These calculated values have been blurred a little, so none is exact

Formula & Symmetry & Case & Method & Remark & Result \\
\hline
Al2O3 & C2/m & C migration by the vacancy mechanism, θ-phase, on O's site, paired with a vacancy of O, charge -2 & approximate r2SCAN & At the highest saddle the closed shell isn't the lowest electronic state & diffusion barrier (along [0 1 0]) 3.63 eV \\
monoclinic HfO2 & - & -1 state of interstitial F & approximate r2SCAN & - & migration energy (within the (1 0 0) plane) 1.53 eV \\
4H-SiC & - & O interstitial beside a Si vacancy & approximate HSE06 & v_Si–O_i(0) can rearrange into a lower defect; v_Si–O_i can rearrange into a lower defect; v_Si can rearrange into a lower defect & binding energy of the neutral pair 3.3 eV \\
ZrO2 & - & -5 state of vacancy-mediated Y_Zr (V_Zr partner), tetragonal & approximate r2SCAN & r2SCAN's barrier changed by -0.88 eV from the smaller supercell to the larger, so it may not be converged in the cell's size; The guest and the vacancy have formal charges of one sign, so they may repel, and be kept together only by the definition; With this defect the whole of the smaller supercell can distort from the tetragonal structure, and fall in r2SCAN by 0.9 eV; The lowest form's or the saddle's largest moves, in the smaller cell and then in HSE06, add up to over 0.8 Å, so HSE06's value is less sure & hopping barrier for long-range diffusion (within the (0 0 1) plane) 3.17 eV \\
Si-I & - & Pt on Si's site next to Se on Si's site & approximate HSE06 & - & thermodynamic charge transition level (+2/+1) from the valence band 0.3 eV \\
wurtzite GaN & P63mc & Be_Ga-Ca_Ga complex & approximate HSE06 & - & defect-pair binding energy for Be_Ga(0) + Ca_Ga(0) → Be_Ga–Ca_Ga(0) 0.94 eV \\
monoclinic Ga2O3 & - & carbon on the oxygen site paired with an extra, interstitial lithium atom & approximate HSE06 & the host may rearrange around C_O–Li_i(+4) & reaction energy gain for C_O(+3) + Li_i(+1) → C_O–Li_i(+4) -1.39 eV \\
Hf0.5Zr0.5O2 in hafnia's polar orthorhombic form, with Hf and Zr in alternate (001) planes & - & complex of yttrium replacing a hafnium atom and an Y_Zr substitution & approximate HSE06 & - & 0/-2 level relative to the VBM 0.97 eV \\